Formula & Symmetry & System & Method & Total energy change on exchanging the positions of two nearby atoms [eV] \\
\hline
CInTi$_2$ & #205 & interchange of one In atom and one Ti atom, charge: 0 & ML-DFT-r2SCAN & 3.99 \\